crystal & space group & system & functional & remark & result \\
\hline
Ba$_{2}$Ge$_{2}$Ni(011) & P2$_{1}$/m & - & ML-RPBE & - & adsorption energy of CO by RPBE -1.3 eV \\
rhombohedral LiPb(11-20) on a tetragonal K2PtCl4(111) substrate & - & - & ML-r²SCAN+rVV10 & this method failed a lab check & work of separation 0.7 J/m² \\
Al4C3 & R-3m & (10-14) surface & ML-r2SCAN meta-GGA & - & ionization potential 4.0 eV \\
Al$_{6}$Cs$_{2}$S$_{14}$Zn$_{3}$(12-32) & R3 & - & an ML model of the study of adsorption in HSE06+D4 (starting from r²SCAN+rVV10's structures) & - & adsorption energy of CO by HSE06+D4 -0.7 eV \\
GeRuSc$_{2}$V$_{2}$ & P3 & - & ML-r2SCAN meta-GGA & - & energy of formation -0.5 eV per atom \\
C11H12ClO4P & Pc & - & ML-HSE06 hybrid DFT & - & estimated band gap 4.8 eV \\
Na(110) bonded to Sr-terminated SrHfO$_{3}$(010) (orthorhombic perovskite type) & - & - & ML-r²SCAN+rVV10 with HSE06 band edges & - & electron barrier 1.8 eV \\
C$_{2}$F$_{6}$O & C2 & - & ML-r2SCAN meta-GGA & - & estimated band gap 7.5 eV \\
GaAs0.5625Sb0.4375/Al0.1875Ga0.8125As0.75P0.25 on GaSb(110) & - & - & ML-HSE06+SOC & this method failed a lab check & electron barrier from the first layer into the second -0.1 eV \\
Mg2Zr2GaNi2Au & Cm & - & ML-r2SCAN meta-GGA & - & energy of formation -0.5 eV per atom \\
Al$_{0.43}$La$_{0.28}$Si$_{0.23}$Mg$_{0.06}$O$_{x}$ glass & - & - & ML-r2SCAN meta-GGA & a learned potential made the glass & formation energy -3.3 eV/atom \\
Dy$_{16}$Ge$_{32}$Nb$_{21}$Np$_{3}$ & P6$_{3}$/mcm & - & ML-r2SCAN meta-GGA & - & shear modulus 84 GPa \\
C$_{20}$H$_{12}$AsN$_{8}$Pt & P-1 & - & ML-r²SCAN+rVV10 & - & hole mass 5 m_e \\
F$_{9}$Fr$_{3}$HgMg$_{2}$ & P-3m1 & - & ML-r2SCAN meta-GGA & - & mean electron mass 0.7 electron masses \\
C$_{6}$La$_{2}$RhZn & P2$_{1}$/c & - & ML-PBEsol+U & without LO-TO splitting & top optical phonon 1710 cm⁻¹ \\
In$_{2}$S$_{2}$Te & I4$_{1}$md & - & ML-r²SCAN and r²SCAN+rVV10 & - & static permittivity 8 \\